Compound  Space group  System  Functional  Phonon thermal diffusivity [mm²/s]
InAlCuF$_6$  P312  absolute temperature 300 K  ML-r2SCAN+U  0.46
Cd$_2$GaAg$_4$B$_3$S$_7$O$_3$  Cc  absolute temperature 300 K  ML-r2SCAN+rVV10  0.343